Within ML-r2SCAN with HSE06 band edges, an oxygen-site vacancy in Bi₂(SO₃)₃ (space group P2₁/c, no. 14) (remark: further charges may be stable) is found to have a (0/+) donor level above the valence band of 2.2 eV. R-3 Y6WO12(01-12) on Pm-3m KHgF3(110) was studied in ML-r2SCAN+rVV10 with HSE06 band edges, where its ΔE_v (Y₆WO₁₂ relative to KHgF₃) equals 0.0 eV. Within ML-r2SCAN+rVV10 with HSE06 band edges, a film of In (101) on Ca-terminated CaSnO₃ (010) (orthorhombic perovskite type) is found to have an electron injection barrier of 0.4 eV. Cs₂RbVO₄ (space group Imm2, no. 44) was studied in ML-r²SCAN, where its hole effective mass equals 7 m_e. full-Heusler Fe₂TaGa was studied in ML-r²SCAN (remark: without LO-TO splitting), where its highest-frequency Γ mode without LO–TO splitting equals 268 cm-1. BaHgRuF6 (space group C2) was studied in ML-HSE, where its estimated bandgap equals 2.0 eV. CaV₂F₁₂ (space group R3̄m, no. 166) was studied in ML-HSE, where its estimated bandgap equals 5.1 eV. LaNi₁₁Y (space group C2/m, no. 12) was studied in ML-r²SCAN, where its estimated bandgap equals 0.0 eV. Within ML-r2SCAN with hybrid band edges, amorphous InBO3 on GaN (remark: a learned potential made the glass; this method failed a lab check) is found to have a conduction band offset (InBO₃ minus GaN) of 0.1 eV. Within ML-r2SCAN+rVV10, a film of Ni (111) on Ti-terminated Ti₂SnC (0001) (211 MAX type) (remark: this method failed a lab check) is found to have a reversible work per unit area to separate the interface into two free surfaces of 5.3 J/m². H₈BrN₂Cl (space group P4₂/nmc, no. 137) was studied in ML-r2SCAN+rVV10, where its elastic shear modulus equals 9 GPa. amorphous Sn68C25Na4Zn3 oxide was studied in ML-r2SCAN+rVV10 (remark: a learned potential made the glass), where its modulus of elasticity equals 100 GPa. Within ML-r²SCAN, SrSc₂Br₈ (space group Immm, no. 71) is found to have an effective mass of electrons of 2.5 m_e. Within ML-HSE06 on a learned potential's paths, potassium vacancy diffusion in K₂Mn₂Si₃O₉ (space group Pc, no. 7) (ion charge: 3, path: the easiest) is found to have an E_m of 0.7 eV. K0.5Na0.5NbO3/LaScO3 on SrZr0.25Ti0.75O3(001) was studied in an ML model of a dielectric-dependent hybrid+SOC (remark: this method failed a lab check), where its ΔE_v (K₀.₅Na₀.₅NbO₃ relative to LaScO₃) equals 0.0 eV. Ag₂Mg₃F₈ (space group C2/m, no. 12) was studied in ML-r²SCAN, where its formation enthalpy equals -3.0 eV per atom. Fluorine substituting for oxygen in ZnSnO₃ (zinc metastannate) (space group R3̄, no. 148) (in the growth that favours it most) was studied in ML-r2SCAN with HSE06 band edges (remark: further charges may be stable), where its ΔH_f (E_F = E_VBM + E_g/2) equals -1.0 eV. Within ML-r²SCAN, Mg4In2Ga3 (space group Cmcm) is found to have a bulk elastic modulus of 50 GPa. ordered Rb₀.₂K₀.₈Br (space group C2/m, no. 12) was studied in ML-r2SCAN+rVV10, where its hole effective mass equals 3 m_e. ZrSe₃ monolayer in contact with Ga (010) was studied in ML-r2SCAN+rVV10 with HSE06 band edges (remark: this method failed a lab check), where its electron injection barrier equals 0.3 eV. ScAsF₆ (space group R3̄, no. 148) was studied in ML-r²SCAN, where its bulk elastic modulus equals 12 GPa. Within ML-r2SCAN+rVV10, the (010) surface of Mg₂PTe₃ (space group Cc, no. 9) (from the bulk band edges) is found to have a VBM depth below vacuum of 5.4 eV. WO₃ (001)/ZnTe (110) was studied in ML-r2SCAN+rVV10 with HSE06 band edges, where its ΔE_v (WO₃ relative to ZnTe) equals -2.5 eV. amorphous Fe48Co25B19Ta8 was studied in ML-r²SCAN (remark: a learned potential made the glass), where its energy of formation from the elements equals 0.0 eV per atom. Within ML-r2SCAN on a learned potential's paths, Coᵢ migration in YGa₂Co₃F₁₆ (space group Pnma, no. 62) (ion charge: 2, path: the easiest) is found to have an E_m of 1.1 eV. Mo₃Cr₃Ga₂ (space group R32, no. 155) was studied in ML-r²SCAN, where its estimated bandgap equals 0.0 eV. Within ML-r²SCAN, Sc₃Bi₂Te (space group Cmcm, no. 63) is found to have an elastic shear modulus of 40 GPa. Mo with Pd in solid solution (600 K) was studied in ML-r²SCAN, where its ΔG_seg at grain boundaries equals -1.2 eV. Co₂AsO₃(CrO₄) (space group Cm, no. 8) (at 300 K) was studied in ML-r²SCAN, where its lattice contribution to thermal conductivity in the isotopically pure limit equals 6 W m⁻¹ K⁻¹. Within ML-r²SCAN, the (01-12) surface of InZr3Se4 (space group P3m1) is found to have a surface energy γ of 0.6 J/m². Within ML-r²SCAN, ZrIrPtZn (space group I4̄m2, no. 119) is found to have an estimated bandgap of 0.0 eV. Within ML-DD-r2SCANH with spin-orbit coupling, Sr₃YH₉ (space group Pmma, no. 51) is found to have an estimated bandgap of 3.5 eV.